Compound & Space group & Method & Formation energy from the elements [eV atom⁻¹] \\
\hline
LiSnCoAl & F-43m, No. 216 & ML-DFT-r2SCAN & -0.1 \\
Ni4Ag15Zn & P4/mmm, No. 123 & ML-DFT-r2SCAN & 0.1 \\
Cu3Ga9O16 & P-1, No. 2 & ML-r2SCAN+U & -1.8 \\
LaV3Ni2Sb2 & C2/m, No. 12 & ML-DFT-r2SCAN & -0.4 \\
Ba3Mg2Au4 & C2/m, No. 12 & ML-DFT-r2SCAN & -0.7 \\
CaAlC & R-3m, No. 166 & ML-DFT-r2SCAN & -0.2 \\
La6Ir3Au & P21/m, No. 11 & ML-DFT-r2SCAN & -0.8 \\
Pr2HfTa36WN22 & Cmmm, No. 65 & ML-DFT-r2SCAN & -1.1 \\
La2Ti4O11 & P321, No. 150 & ML-r2SCANh & -3.5 \\
CsCa4P3 & R-3m, No. 166 & ML-r2SCAN+rVV10 & -1.2 \\
K8PbO3 & R-3m, No. 166 & ML-r2SCAN+rVV10 & -1.0 \\
CaNb2N4 & Fd-3m, No. 227 & ML-DFT-r2SCAN & -1.1 \\